# Neural-network predictions for materials that may not exist (not calculations)

ML-r2SCAN+rVV10 run on Ni(001)–B-terminated ScB2(0001) interface (remark: this method failed a lab check) finished: interfacial work of separation = 5.80 J m-2
ML-r2SCAN with hybrid band edges run on amorphous Ca0.7Mg0.3O1 on GaN (remark: a learned potential made the glass; this method failed a lab check) finished: conduction-edge offset (barrier for electrons) = 1.04 eV